crystal; symmetry; method; result
Rb3TaSe4; P-43m, no. 215; ML-r2SCAN; high-frequency dielectric constant ε_∞ (r2SCAN) 3.35
P42/nmc ZrO2(100) on Pnma SrH2(100); -; ML-r2SCAN+rVV10 with HSE06 band edges; valence-band offset (film minus the substrate) -1.76 eV
Sr3Ir4Sb4; I-43m; ML-r2SCAN; unscreened plasma frequency 2.01 eV
SrLa2Se4; I-42d; ML-HSE06; estimated electronic band gap 2.68 eV